Surrogate-model predictions

crystal & symmetry & system & functional & remark & result \\
\hline
orthorhombic HfO2 & Pca21, No. 29 & Be substituting for Hf paired with a Cu interstitial & ML-predicted hybrid DFT (HSE06) & - & binding energy Eb (positive if bound) for (Be_Hf–Cu_i)^••• formed from Be_Hf^• + Cu_i^•• 1.26 eV \\
θ-Al2O3 & C2/m & Sr on Al's site next to interstitial Be & ML-estimated hybrid DFT (HSE06) & shallow levels aren't counted & charge-state transition level (+1/+2) referenced to the VBM 0.25 eV \\